# Learned estimates of DFT results

ML-r²SCAN run on MgCu₂ (space group #191), (0001) surface finished: specific surface energy = 1.28 J/m²
ML-r²SCAN run on RuIn7 (space group P4/mmm), (112) surface finished: workfunction = 4.06 eV
ML-r2SCAN+rVV10 with HSE06 band edges run on ML GeS on a graphite electrode (remark: this method failed a lab check) finished: n-type SBH = 1.55 eV
ML-r²SCAN run on La₃Al₃Ge₂ (space group #148) finished: plasma energy ħω_p = 2.23 eV
ML-RPBE run on NaAcS₂ (space group #141), (112) surface finished: H adsorption energy (RPBE) = 1.17 eV
ML-r²SCAN run on Y₂Pd₃Al (space group #194) finished: incompressibility = 118 GPa
ML-r2SCAN+rVV10 run on a-GeSbSe (atomic ratio Ge:Sb:Se = 15:10:75) (remark: a learned potential made the glass) finished: gravimetric density = 4.44 g/cm³
ML-r2SCAN, quasi-harmonic to first order run on Cr2Pd9Zn (space group P4/mmm) finished: mean linear thermal expansion coefficient at 300 K from r2SCAN = 12.7 ppm/°C
ML-r²SCAN run on Y₃Te₅ (space group #62) finished: formation enthalpy = -1.57 eV per atom
an ML model of an optimally tuned hybrid with spin-orbit coupling run on Rb2Cd(SiO3)2 (space group R-3m) finished: predicted band gap = 6.65 eV
ML-r2SCAN+rVV10 run on YLu₂Pd₃SeS₂ (space group #4), (101̄) surface finished: workfunction = 3.83 eV
ML-r2SCAN and r2SCAN+rVV10 run on LiC5Na3O2N4·2H2O (space group P1) finished: static k value = 4.96